formula	space group	system	functional	remark	result
Zn3Mg10Ca6Sr5F48	Cm	-	ML-r²SCAN and r²SCAN+rVV10	-	static dielectric constant 8.8
Ni6InAl	P4/mmm	(105) surface	ML-r2SCAN	-	work function 4.63 eV
glassy B0.3Al0.28Si0.25Ca0.17O0.94N0.4	-	-	ML-r²SCAN with HSE06's shift	a learned potential made the glass; this method failed a lab check	estimated Tauc gap 5.31 eV
MoC(10−10) covered by Rh(001)	-	-	ML-r²SCAN+rVV10	this method failed a lab check	work of separation 5.49 J/m²
V21O23	P1	-	ML-r²SCAN+U+rVV10	-	formation energy -2.24 eV/atom
Co3BeSc2(10-10)	P63/mmc	-	an ML model of the study of adsorption in HSE06 (starting from r²SCAN+rVV10's structures)	-	adsorption energy of O by HSE06 -2.76 eV
C22H14Br2N2(101)	Pnc2	-	ML-r2SCAN	-	ionization potential 5.51 eV
Ir3Ni on amorphous HfO2	-	-	ML-r2SCAN	a learned potential made the glass	unrelaxed work of separation 1.93 J/m²
AcSr3Sb2N	Immm	-	ML-r²SCAN+rVV10	-	shear modulus 31.0 GPa
Cs3CO3F	R-3c	-	ML-r2SCAN	-	electron effective mass 0.52 m_e
Ge0.375Si0.625/Ge0.0625Si0.9375 heterojunction grown on Ge(001)	-	-	ML-HSE06 + spin-orbit coupling	this method failed a lab check	electron barrier from the first layer into the second -0.27 eV
In0.125Al0.875As/GaAs on InP(001)	-	-	ML-HSE06 + spin-orbit coupling	this method failed a lab check	hole barrier from the first layer into the second -0.54 eV
ordered Al0.3In0.1Ga0.6As	I4/m	-	ML-r2SCAN	-	electronic permittivity by r2SCAN 10.7
Si3B10C	R3m	-	ML-r²SCAN+rVV10	-	estimated band gap 1.73 eV
SnO2(100) grown on AlInP2(112) [zincblende (110)], lattice match 2	-	-	ML-r²SCAN+rVV10	this method failed a lab check	work of separation 1.42 J/m²
CdTeCl(40-1)	C2/m	-	ML-r²SCAN+D4	-	surface energy 0.21 J/m2
CaCsF3	Pnma	Ca_i center	ML-r²SCAN with HSE06 band edges	further charges may be stable	transition level above valence band (+1/0) 8.04 eV
PtRuAs6	C2/m	-	ML-r2SCAN	-	formation energy -0.40 eV/atom
In2SmB2(111)	Fddd	-	ML-r2SCAN	-	surface energy 0.73 J/m2
K3Zr(SO4)F5·H2O	P21/c	-	ML-HSE06	-	electronic permittivity 2.15
RhTeBr	Ima2	-	ML-r²SCAN+rVV10	-	electron effective mass 0.54 m_e
glassy Fe13As30Te11Se46 (at.%)	-	-	ML-r²SCAN+rVV10	a learned potential made the glass	formation energy -0.11 eV/atom
Cu2CaSi2(001)	I4/mmm	-	ML-r²SCAN+rVV10	-	work function 2.84 eV
Ti4C3N	C2/m	-	ML-PBEsol	-	shear modulus 212 GPa